Q: What does ML-r2SCAN+U+rVV10 give for CsKH4Ir2F12 (P-3m1)?
A: The average electron effective mass is 26.8 m₀.

Q: What does ML-HSE06 with spin-orbit coupling where it matters, over all directions give for Mg2SnTe4 (Pnma, #62)?
A: The average electron effective mass is 0.42 m₀.

Q: What does ML-r²SCAN give for TiSn15H64 (P1, #1)?
A: The average electron effective mass is 8.0 m₀.

Task: estimate the ML-r2SCAN+rVV10 result for C4H5CsN4O3 (P2_1, #4).
Answer: average electron effective mass 8.8 m₀

Task: estimate the ML-r²SCAN result for LaBi5O9 (Cm, #8).
Answer: average electron effective mass 0.69 m₀

Q: What does ML-r2SCAN+U give for Na2FePdF8 (Cmmm, #65)?
A: The average electron effective mass is 5.3 m₀.

Task: estimate the ML-r2SCAN+rVV10 result for Rb2ZnGeTe4 (Pnna).
Answer: average electron effective mass 0.48 m₀

Task: estimate the ML-r2SCAN+rVV10 result for CsTlSiOSe2 (C2/m, #12).
Answer: average electron effective mass 0.79 m₀

Q: What does ML-r2SCAN+rVV10 give for Cs3KSbAsO5 (C2/m)?
A: The average electron effective mass is 1.13 m₀.

Q: What does ML-r2SCAN+U give for NpSiP3O11 (R-3c, #167)?
A: The average electron effective mass is 24.0 m₀.

Task: estimate the ML-r2SCAN+rVV10 result for Er2(CN2)NBr (Cmmm, #65).
Answer: average electron effective mass 0.67 m₀

Q: What does ML-r²SCAN give for SrZnZr2O6 (P-6m2, #187)?
A: The average electron effective mass is 0.75 m₀.